ML estimates for materials that may not exist:

ML-DFT-r2SCAN run on Sc2In3 (No. 156), (11-20) surface finished: surface energy = 0.95 J/m2